Approximate values from a learned model for possibly hypothetical materials

ML-r²SCAN predicts that Ca2NiPd2 [Immm, No. 71] has a ρλ along the worst axis of 31 ×10⁻¹⁶ Ω m². ML-r2SCAN+rVV10 gives FH12HgN4O3Si11 [P1, No. 1] an energy separation to the next conduction band of 0.7 eV.